ML-r²SCAN+D3 predicts that amorphous germanium-tellurium-selenium (18 at.% Ge, 4 at.% Te and 78 at.% Se) (remark: a learned potential made the glass) has an E_form of -0.07 eV per atom.
ML-r2SCAN gives a-Ge23.9Al11.3O64.8 (remark: a learned potential made the glass) an E_form of -2.40 eV per atom.
ML-r2SCAN predicts that amorphous S90Al10 oxide (remark: a learned potential made the glass) has an E_form of -2.09 eV per atom.
ML-r²SCAN+D3 predicts that amorphous germanium-silicon-tellurium-sulfur (19 at.% Ge, 15 at.% Si, 59 at.% Te and 7 at.% S) (remark: a learned potential made the glass) has an E_form of -0.01 eV per atom.
ML-r²SCAN+D3 predicts that amorphous germanium-silicon-antimony-tellurium-sulfur (25 at.% Ge, 10 at.% Si, 6 at.% Sb, 32 at.% Te and 27 at.% S) (remark: a learned potential made the glass) has an E_form of -0.15 eV per atom.
ML-r2SCAN predicts that a-Ta21.2Si8.6O70.2 (remark: a learned potential made the glass) has an E_form of -2.91 eV per atom.
ML-r²SCAN+D3 gives amorphous germanium-tellurium-selenium (22 at.% Ge, 23 at.% Te and 55 at.% Se) (remark: a learned potential made the glass) an E_form of -0.08 eV per atom.
ML-r²SCAN+D3 predicts that amorphous germanium-antimony-selenium-sulfur (17 at.% Ge, 15 at.% Sb, 57 at.% Se and 11 at.% S) (remark: a learned potential made the glass) has an E_form of -0.18 eV per atom.